Within ML-r²SCAN, Hf3Ta3Cr5Fe4 [P21/m] is found to have a plasma energy in r2SCAN of 1.97 eV.